Approximate values from a learned model for real and hypothetical materials (not first-principles results)

ML-r2SCAN gives tetragonal CoIn4PY (#123) a Young's modulus of 103 GPa.
ML-PBEsol+U predicts that tetragonal CrO6SbTe (#102) has a piezoelectric coefficient d33 maximized over crystal orientation of 0.2 pC/N.
ML-r2SCAN shifted to the HSE06 gap predicts that monoclinic strontium aluminum fluoride (SrAlF5) (#15) has a νd of 122.
ML-r2SCAN with HSE06 band edges gives a Tb_Sr center in tetragonal AlGaS4Sr (#125) (Δμ at the growth limit of lowest defect ΔHf) (remark: further charges may be stable) an E_f(q = +1, EF = E_VBM) of -1.57 eV.